These calculated values have been blurred a little, so none is exact.

Within approximate r2SCAN meta-GGA, the valence-band offset (Al$_{0.5}$Ga$_{0.5}$As minus GaAs) for the interface between Al$_{0.5}$Ga$_{0.5}$As and the GaAs(001) substrate comes to about -0.3 eV.
We report the approximate HSE06 hybrid DFT pair binding energy for O$_{\mathrm{S}}^{0}$ + Va$_{\mathrm{W}}^{-3}$ ⇌ (O$_{\mathrm{S}}$–Va$_{\mathrm{W}}$)$^{-3}$ (> 0 is attractive) for an oxygen–vacancy defect pair (O$_{\mathrm{S}}$–Va$_{\mathrm{W}}$) in 2H-WS$_{2}$ (P6$_{3}$/mmc) (remark: O_S–v_W(-3) may not be converged; v_W(-3) may not be converged) as 0.63 eV.
The short answer is that the approximate r2SCAN meta-GGA E$_{m}$ (3D) for diffusion of interstitial aluminum in Y$_{2}$O$_{3}$ (Ia$\bar{3}$, bixbyite, 1+ charge state) is about 0.72 eV.
Next is a phosphorus–vacancy defect pair (P$_{\mathrm{Si}}$–Va$_{\mathrm{Si}}$) in zircon-type HfSiO$_{4}$ (remark: P_Si–v_Si(+1) can rearrange into a lower defect; P_Si–v_Si can rearrange into a lower defect), where approximate HSE06 hybrid DFT puts the (+1/0) thermodynamic transition level above the valence band edge at about 1.92 eV.
The entry for C in place of N at the interface of Al0.25Ga0.75N on GaN(0001) (2.85×10¹⁴ per cm²) records the approximate HSE06 hybrid DFT bulk-to-interface segregation energy ΔE$_{seg}$ (Al$_{0.25}$Ga$_{0.75}$N bulk reference) as -0.26 eV.
For B on Al's site next to Mg on Al's site in wurtzite AlN (P63mc), approximate HSE06 hybrid DFT gives the pair binding energy for B$_{\mathrm{Al}}^{+1}$ + Mg$_{\mathrm{Al}}^{0}$ ⇌ (B$_{\mathrm{Al}}$–Mg$_{\mathrm{Al}}$)$^{+1}$ (> 0 is attractive) as 0.68 eV.
[approximate r2SCAN (Ansatz, on VASP's structure, k points: 4)] The energy of segregation from the bulk for sample 26 of the contact of amorphous Ti$_{0.50}$Si$_{0.50}$ on silicon with Si replaced by B at plane 3, site 1 (4 Si neighbours) is -0.9 eV.
The change in electron Schottky barrier height obtained with approximate r2SCAN (VASP, relaxed, force limit: 0.01) for sample 1 of the contact of amorphous Mo$_{0.33}$Si$_{0.67}$ on silicon with Si replaced by Al at plane 2, site 1 (4 Si neighbours) is 0.16 eV.
Going by approximate r2SCAN meta-GGA, the binding energy of the solute-vacancy pair (positive when bound) for diffusion of iridium-site cobalt via iridium vacancies in Ir (Fm$\bar{3}$m, fcc) should be about -0.24 eV.
If approximate HSE06 hybrid DFT is used for diffusion of interstitial phosphorus in Al$_{2}$O$_{3}$ (C2/m, θ-phase, 1- charge state) (remark: The lowest form's or the saddle's largest moves, in the smaller cell and then in HSE06, add up to over 0.8 Å, so HSE06's value is less sure), the resulting migration energy along [0 1 0] is about 0.5 eV.
Property: unrelaxed work of separation; system: Lu3In on amorphous SiO2 (remark: a learned potential made the glass); approximate r2SCAN meta-GGA value: 2.13 J m-2.
As for diffusion of interstitial nickel in YF$_{3}$ (Pnma, orthorhombic, 2+ charge state, unpaired electrons: 2), the upper limit of the migration energy for three-dimensional diffusion with approximate r2SCAN meta-GGA comes out at 2.95 eV.
The approximate HSE06 hybrid DFT result for the (+2/+1) thermodynamic transition level above the valence band edge of a magnesium–nitrogen defect pair (Mg$_{\mathrm{Zr}}$–N$_{\mathrm{O}}$) in monoclinic ZrO$_{2}$ is 1.78 eV.
The (+1/0) thermodynamic transition level above the valence band edge that approximate HSE06 hybrid DFT assigns to a sulfur–sulfur defect pair (S$_{\mathrm{C}}$–S$_{\mathrm{C}}$) in cubic diamond (C) is about 2.90 eV.
Approximate HSE06 hybrid DFT puts the E(impurity at interface) − E(impurity in bulk Si) for Sb_Ge or Sb_Si at the interface between Si and the Si$_{0.75}$Ge$_{0.25}$(001) substrate (incorporated dose: 1.66x10^14 at/cm2) (remark: the alloy is an ordered stand-in) at -0.06 eV.
Evaluating the pair binding energy for N$_{\mathrm{O}}^{0}$ + Y$_{\mathrm{Ge}}^{-1}$ ⇌ (N$_{\mathrm{O}}$–Y$_{\mathrm{Ge}}$)$^{-1}$ (> 0 is attractive) for a nitrogen–yttrium defect pair (N$_{\mathrm{O}}$–Y$_{\mathrm{Ge}}$) in alpha-quartz GeO$_{2}$ (P3$_{1}$21) (remark: N_O–Y_Ge can rearrange into a lower defect; Y_Ge can rearrange into a lower defect) with approximate HSE06 hybrid DFT gives -0.9 eV.
